# Neural-network predictions for real and hypothetical materials (not first-principles results)

We ran ML-r2SCAN meta-GGA on Y10Fe3Te4Ru [Cmce, No. 64] and found that its Im ε_inter at ħω = 2 eV is 13.0. We ran ML-r2SCAN meta-GGA on FeMg2 [I4/mcm, No. 140] and found that its Im ε_inter at ħω = 2 eV is 19.1. We ran ML-r2SCAN meta-GGA on Ca2YSn4 [Immm] and found that its Im ε_inter at ħω = 2 eV is 15.2. When ScZnGa3TeRu6 [Pmm2, No. 25] is calculated with ML-r2SCAN meta-GGA, the Im ε_inter at ħω = 2 eV is 18.2. When LaY2 [P-3m1, No. 164] is calculated with ML-r2SCAN meta-GGA, the Im ε_inter at ħω = 2 eV is 20.0. We ran ML-r2SCAN meta-GGA on Hf4Ru3Au [I4/mmm, No. 139] and found that its Im ε_inter at ħω = 2 eV is 16.9. When Ca3La4Si2 [C2/m] is calculated with ML-r2SCAN meta-GGA, the Im ε_inter at ħω = 2 eV is 16.1. When Mn7V6Ga3Cu2Pd2 [P4/mmm] is calculated with ML-r2SCAN meta-GGA, the Im ε_inter at ħω = 2 eV is 23.1.